Approximate values: calculated results with some random noise added.

If approximate HSE06 is used for Pt on Si's site next to Sn on Si's site in diamond cubic Si (Fd-3m), the resulting complex binding energy for E_F = E_v + E_g/2 (energy released on pairing) is 0.7 eV.
For reference, the approximate HSE06 complex binding energy for Al(Si) (q = -1) + Ti(Hf) (q = -1) → (Al(Si)-Ti(Hf)) (q = -2) (energy released on pairing) for a defect pair of Al on the Si site and Ti on the Hf site in hafnon (HfSiO4) is -0.40 eV.
As for a defect pair of Si on the Sc site and Si on the Sc site in cubic Sc2O3 (Ia-3), the complex binding energy for Si(Sc) (q = -1) + Si(Sc) (q = -1) → (Si(Sc)-Si(Sc)) (q = -2) (energy released on pairing) with approximate r2SCAN comes out at 0.45 eV.
For a defect pair of O on the S site and an interstitial H atom in tungstenite (WS2) (P63/mmc), the complex binding energy for O(S) (q = 0) + H(i) (q = +1) → (O(S)-H(i)) (q = +1) (energy released on pairing) at the approximate r2SCAN level of theory is 0.9 eV.
